# Surrogate-model predictions for real and hypothetical materials

We ran ML-r²SCAN+rVV10 on the point defect V$_{\mathrm{S}}$[0] in monoclinic La$_5$GeS$_5$ (C2/m) (S-rich chemical potentials) and found that its energy of formation is 5.02 eV.
We ran ML-r²SCAN+rVV10 on amorphous B$_2$O$_3$-doped HfO$_2$ (8.7 mol% B$_2$O$_3$) (remark: a learned potential made the glass) and found that its modulus of elasticity is 140 GPa.
We ran ML-r²SCAN+U and HSE06 on orthorhombic FeCoSb$_8$O$_{14}$ (Pnc2) and found that its high-frequency relative permittivity is 4.79.
We ran ML-HSE06 on CsF$_{6}$RbTc (P-31c) and found that its high-frequency relative permittivity is 2.06.
When the point defect V$_{\mathrm{N}}$[0] in trigonal Ti$_2$Pb$_2$N (P$\bar{3}$m1) (N-rich chemical potentials) is calculated with ML-r²SCAN, the energy of formation is 3.88 eV.
When trigonal La$_3$Ga$_3$Al$_2$ZrO$_{14}$ (P321) is calculated with ML-r²SCANh (remark: without LO-TO splitting), the highest Γ-point phonon frequency is 845 cm^-1.
When monoclinic K$_2$Li$_4$Se$_9$ (Pm) is calculated with ML-r²SCAN and r²SCAN+rVV10, the high-frequency relative permittivity is 5.88.
We ran ML-r²SCAN on a (01$\bar{1}$2)-oriented trigonal Ru$_2$Tc surface (P$\bar{3}$m1) and found that its surface energy γ is 2.99 J/m^2.
We ran ML-r²SCAN on the Rh$_3$Te$_2$/Si(100) interface and found that its interfacial energy σ is -0.79 J/m^2.
When the ZrNi/InP(110) interface is calculated with ML-r²SCAN, the interfacial energy σ is -0.62 J/m^2.
We ran ML-r²SCAN on the point defect Cr$_{\mathrm{Al}}$ in rhombohedral Al$_2$O$_3$ (R$\bar{3}$c) (remark: further charges may be stable) and found that its acceptor ionization energy (0/-) is 6.23 eV.
When rhombohedral Fe$_6$Ni$_2$Al (R$\bar{3}$) is calculated with ML-r²SCAN, the shear modulus μ is 69 GPa.
When Cu3Se4Cl (C2) is calculated with ML-HSEsol, the E$_f$ is -0.24 eV atom⁻¹.
We ran ML-r²SCAN+rVV10 with HSE06 band edges on cubic Cs$_2$GeF$_6$(111) on top of cubic AlAs(110) and found that its valence band offset ΔE$_v$ (positive if lower in AlAs) is -4.68 eV.
We ran ML-r²SCAN on Ti2Si2N (P63/mmc) and found that its E$_f$ is -0.97 eV atom⁻¹.
We ran ML-r²SCAN on orthorhombic Rb$_2$SbF$_5$ (Cmcm) and found that its E$_f$ is -2.83 eV atom⁻¹.
When the (100) surface of Sr6ZrO8 (Fm-3m) is calculated with ML-r²SCAN, the E$_{vac}$ − E$_{VBM}$ is 4.03 eV.
When the AlSb–In$_{0.125}$Al$_{0.125}$Ga$_{0.75}$As$_{0.5}$Sb$_{0.5}$ heterointerface, pseudomorphic on GaSb(001) is calculated with ML-HSE06 + SOC (remark: this method failed a lab check), the valence band offset ΔE$_v$ (positive if lower in In$_{0.125}$Al$_{0.125}$Ga$_{0.75}$As$_{0.5}$Sb$_{0.5}$) is -0.23 eV.
When amorphous Si$_{0.73}$C$_{0.04}$H$_{0.23}$ (2.216 g/cm3) is calculated with ML-r²SCAN+rVV10 (remark: a learned potential made the glass), the modulus of elasticity is 96 GPa.
We ran ML-r²SCAN+rVV10 on amorphous B$_{0.61}$Sc$_{0.24}$La$_{0.15}$O$_{1.5}$ (remark: a learned potential made the glass) and found that its formation energy E$_f$ is -3.09 eV atom⁻¹.
We ran ML-HSE06 on Sr2VMoSe3S4 (Pnn2) and found that its estimated band-gap energy is 1.28 eV.
We ran ML-r²SCAN+rVV10, quasi-harmonic to first order on Pb2AuI7 (P-1) and found that its mean linear thermal expansion coefficient at 300 K from r2SCAN is 28.0 ×10⁻⁶ K⁻¹.
When In on Y's site in YNb3N6 (P63/m) is calculated with an ML model of the study of a defect (r²SCAN, against HSE06's band edges) (remark: further charges may be stable), the defect formation enthalpy at mid-gap E$_F$ under the growth conditions most favourable to the defect is 1.48 eV.
We ran ML-r²SCAN on amorphous Si54Fe39W7 oxide (remark: a learned potential made the glass) and found that its DC dielectric constant is 6.41.